Properties predicted by machine learning for possibly hypothetical materials

Sr<sub>4</sub>P<sub>2</sub>BrCl (P2/m) was studied in ML-r²SCAN+rVV10, where its hole mass equals 3.05 m_e.
Within ML-r²SCAN, quasi-harmonic to first order, Ba<sub>3</sub>Na<sub>2</sub>Bi<sub>2</sub>O<sub>9</sub> (R3c) is found to have an average linear CTE at 300 K (r2SCAN) of 17.0 10⁻⁶/K.